Machine-learning estimates, not calculations

Formula, Theory, Ideal work of separation [J/m^2]
CoSi2(110) on a Sn(100) substrate, ML-predicted r2SCAN+rVV10, 1.75